A fitted model's guesses (not simulated directly)

## alpha-ZrBa2F8
ML-r²SCAN results
valence-band hole effective mass: 16.4 m_0

## Pt2Rh9Co (P4/mmm)
ML-r²SCAN results
free-carrier plasma frequency: 5.87 eV

## Tl(0001)/YAlO3(100) interface
ML-r2SCAN+rVV10 with HSE06 band edges results
n-SBH: 2.99 eV

## NaAuSe2 (P4/mbm), neutral Se vacancy, Se-rich
ML-r²SCAN results
formation energy E_f: 1.53 eV

## amorphous Ta68Nb25In7 oxide
ML-r2SCAN with HSE06's shift results
remark: a learned potential made the glass; this method failed a lab check
predicted optical band gap (Tauc): 4.39 eV

## VZr3Se6 (P6_322), neutral Va(Se) center, selenium chemical potential at its upper limit
ML-r2SCAN+rVV10 results
formation energy E_f: 4.13 eV

## amorphous Si49Hf44Al7 oxide
ML-r2SCAN+rVV10 results
remark: a learned potential made the glass
modulus of elasticity in tension: 91 GPa

## PtBeAg2S4 (I-4), Pt(Ag) center, in the growth environment that most promotes this defect
ML-r2SCAN with HSE06 band edges results
remark: further charges may be stable
midgap formation energy: 1.45 eV

## amorphous Nb2O5 on 3C-SiC
ML-r2SCAN with hybrid band edges results
remark: a learned potential made the glass; this method failed a lab check
conduction-band offset ΔEc (Nb2O5 minus 3C-SiC): 0.71 eV

## Rh2Ge on AlGaN2(10-10)
ML-r²SCAN results
interfacial energy σ: 1.93 J/m^2

## Au5Pd5Cd3Mg4La (C2)
ML-r²SCAN results
shear modulus μ: 29.6 GPa

## a-Ge0.75B0.13Al0.12Ox
ML-r2SCAN with HSE06's shift results
remark: a learned potential made the glass; this method failed a lab check
predicted optical band gap (Tauc): 4.96 eV

## PtCr3N (114) surface (P-4m2)
ML-GGA-PBEsol results
electron work function: 4.48 eV

## BaBeCr4GaOF18 (P21), (112) surface, from the bulk band edges
ML-HSE results
ionisation energy: 9.36 eV

## In2Ge2S3 (Amm2)
ML-r2SCAN+rVV10 results
shear modulus μ: 20.6 GPa

## IrCdMg14 (P-6m2)
ML-r²SCAN results
formation energy: -0.06 eV/atom